ML estimates for materials that may not exist:

| Crystal | Theory | Remark | Work of separation [J/m²] |
|---|---|---|---|
| Au(111) on a CuAl2-type W2B(101) substrate | ML-r2SCAN+rVV10 | this method failed a lab check | 3.5 |
| Ir(001) on a rock salt-type TaC(001) substrate | ML-r2SCAN+rVV10 | this method failed a lab check | 4.2 |